Task: estimate the ML-HSE06+SOC result for the Al<sub>0.75</sub>In<sub>0.25</sub>Sb/Hg<sub>0.375</sub>Cd<sub>0.625</sub>S<sub>0.25</sub>Te<sub>0.75</sub> heterojunction on CdTe(001) (remark: this method failed a lab check).
Answer: conduction band offset (Hg<sub>0.375</sub>Cd<sub>0.625</sub>S<sub>0.25</sub>Te<sub>0.75</sub> relative to In<sub>0.25</sub>Al<sub>0.75</sub>Sb) -1.02 eV